Machine-learning estimates, not calculations

Calculations on a Cd atom occupying a Si site next to Zr replacing a Si atom in Si2N2O (Cmc21) with ML-estimated HSE06 yield an energy released by the reaction Cd_Si(0) + Zr_Si(0) → Cd_Si–Zr_Si(0) of 0.57 eV.

Calculations on a nearest-neighbor pair of interstitial C and As on the O site in bixbyite Sc2O3 with ML-estimated HSE06 (remark: shallow levels aren't counted) yield a thermodynamic +8/+7 level above the valence band of 0.66 eV.

Calculations on substitutional Y on the Ga sublattice beside a Si_Ga substitution in zinc-blende GaAs with ML-HSE06 yield a binding energy with the Fermi level at the conduction band's bottom of 0.08 eV.

Calculations on a single Mn interstitial with the Ti_Si substitutional defect as its nearest neighbour in β-Si3N4 (P63/m) with ML-estimated HSE06 yield a binding energy for Ti_Si(0) + Mn_i(+2) → Ti_Si–Mn_i(+2) of 0.41 eV.

With ML-r2SCAN, we obtain for migration of interstitial arsenic in HfO2 (Pca21) (polar orthorhombic, charge +3) a diffusion barrier of 2.15 eV.

With estimated HSE06, we obtain for In on W's site next to a vacancy of W in 2H-WSe2 a binding energy (positive if they attract) (In_W(-2) + v_W(-1) → In_W–v_W(-3)) of 0.25 eV.

Calculations on the Ca_Al-Fe_Al pair in wurtzite AlN (P63mc) with estimated HSE06 (remark: shallow levels aren't counted) yield a transition level above valence band (-1/-2) of 3.98 eV.

With estimated HSE06, we obtain for a complex of Ga occupying one Zn site and interstitial Be at nearest-neighbour separation in wurtzite ZnO (P63mc) a binding energy (Fermi level at the valence band's top) of -1.09 eV.

With ML-estimated r2SCAN, we obtain for vacancy-mediated S_O (V_O partner) [-2] in hafnon, HfSiO4 a migration energy of 4.43 eV.

With ML-HSE06, we obtain for Ti in place of one Si atom beside S on the Si site in diamond cubic Si a reaction energy gain for S_Si(+1) + Ti_Si(0) → S_Si–Ti_Si(+1) of 0.78 eV.

Calculations on a complex of an extra H atom between lattice sites and an interstitial N atom at nearest-neighbour separation in α-Al2O3 with estimated HSE06 (remark: shallow levels aren't counted) yield a (+2/+1) level measured from the valence band maximum of 2.27 eV.

With ML-r2SCAN, we obtain for Hf atom at an interstitial site [+1] in ZnSe (F-43m) (zinc-blende) a kinetic barrier to long-range diffusion of 1.45 eV.